Surrogate-model predictions

* monoclinic HfO2 in P21/c, Sr-on-Hf substitution with substitutional Fe on the Hf site as its nearest neighbour: ML-predicted HSE06 association energy for Fe_Hf(0) + Sr_Hf(0) → Fe_Hf–Sr_Hf(0) 0.97 eV
* wurtzite GaN, Ta substituting for Ga and a single Cu interstitial side by side: ML-predicted HSE06 binding energy with pair and constituents neutral 1.22 eV
* 4H-SiC, interstitial H atom and substitutional As on the C site side by side: ML-estimated HSE06 binding energy (positive if they attract) (As_C(+1) + H_i(-1) → As_C–H_i(0)) 0.77 eV
* diamond cubic Si, interstitial Fe next to interstitial Na: ML-estimated HSE06 binding energy evaluated at the valence band's top -0.25 eV